# Machine-learning estimates

The Be_Sn–Sn_Be double antisite in Ag2BeSnTe4 (I-4, tetragonal) (charge: 0) was studied in ML-r²SCAN+rVV10, where its formation energy of a close antisite pair equals 0.77 eV.
La2Au (C2/m, monoclinic) was studied in ML-DFT (r2SCAN), where its shear modulus equals 15.0 GPa.
a RuAl (110) coating on Mo2N (101) was studied in ML-r²SCAN+rVV10 (remark: this method failed a lab check), where its separation work equals 3.83 J m-2.
Within ML-hybrid DFT (HSE06), the point defect Fe_Ge in RaGeSiS4 (P2_1, monoclinic) (remark: further charges may be stable) is found to have a (+/0) defect level above the top of the valence band of 0.55 eV.
Within an ML model of a dielectric-dependent hybrid + SOC, the NaSbO3/PbTi0.75Ge0.25O3 heterojunction (substrate: SrTiO3(001)) (remark: this method failed a lab check) is found to have a conduction-band offset (second layer minus the first layer) of 1.11 eV.
AlGaNiSb4Pd (Pca2_1, orthorhombic) was studied in ML-r²SCAN+rVV10, where its predicted band gap equals 0.00 eV.
Within ML-r²SCAN+rVV10, the Re (10-10)–1L-arsenene interface is found to have an unrelaxed work of separation W_sep of 3.56 J m-2.
Na3CaTaO5 (P-1) was studied in ML-r²SCAN+rVV10, where its formation energy equals -2.71 eV per atom.
Within ML-DFT (r2SCAN), the (100) surface of SrPt2S3 (P41212) (from the bulk band edges) is found to have an ionization potential of 4.62 eV.
Within ML-DFT (r2SCAN), BaLa3In2 (Pmc2_1, orthorhombic) is found to have a ħω_p of 1.52 eV.
Within ML-r²SCAN+rVV10, the (01-12) surface of SrSb2Te4 (P3121) is found to have a surface energy γ of 0.37 J m-2.
The (111) facet of YNiSi3 (P2/m, monoclinic) was studied in ML-r²SCAN+rVV10, where its surface energy γ equals 1.59 J m-2.